Predictions of a model fitted to DFT for known or invented materials (not simulated directly):

Al3Pt2Rh (P4/mmm) | ML-r2SCAN meta-GGA | imaginary part of the relative permittivity at 633 nm 8
InPt6Zn5 (Immm) | ML-r2SCAN meta-GGA | hyperbolic window width 0.00 eV